Estimates, from a fitted model

# ML-estimated linear coefficient of thermal expansion [ppm/K]
Nb0.1766V0.5914Ti0.032Si2 9.6
Si2P2O 6.0
Cs3Na(SeO4)2 34.5
LaGe3 15.0
LaSn3Ir 12.6
La2ScH7 14.0
HfAg2O3 8.2
GdOsTl4 15.6
Sr2Hg 23.4
TiFe2Ir 9.9
GaSe6 22.2
KGd(SeO4)2 19.3
RbI3 53.3
V0.97Co0.03 8.3
RbTiVO5 10.7
Hf0.04Ti0.96O2 6.9
Nd2DyGe4Rh2 12.4
Na0.98Fe0.3Co0.7O2 11.2